Neural-network predictions for possibly hypothetical materials:

Compound; Symmetry; Theory; Zero-point energy [meV atom⁻¹]
ZnRhNb; Pnma, no. 62; ML-r²SCAN; 29.4
CrCa₃N₄; Pmn2₁, no. 31; ML-r²SCAN; 69.5
YSi3BSe6; P21/c; ML-r²SCAN; 42.1
AlGa₂Hf₂; P6₃/m, no. 176; ML-r²SCAN; 31.7
Cs₃CuC₄N₄; R3c, no. 161; ML-r²SCAN; 74.3
apatite-type V₃Sr₅O₁₂Br; -; ML-r²SCAN; 62.0
Al2CoCrO4; P-3m1; ML-r2SCAN+U; 77
GeSe; Pnma; ML-r2SCAN+rVV10; 24.7